{"compound": "body-centered cubic molybdenum", "system": "dilute Rh impurity", "method": "ML-r²SCAN", "heat of solution ΔH_sol from the pure element [eV]": 0.60}
{"compound": "body-centered cubic aluminium", "system": "dilute Y impurity", "method": "ML-r²SCAN", "heat of solution ΔH_sol from the pure element [eV]": -0.67}
{"compound": "bcc wolfram", "system": "dilute Ag impurity", "method": "ML-r²SCAN", "heat of solution ΔH_sol from the pure element [eV]": 2.68}
{"compound": "platinum", "space_group": "Fm-3m", "system": "dilute Sr impurity", "method": "ML-r²SCAN", "heat of solution ΔH_sol from the pure element [eV]": -0.43}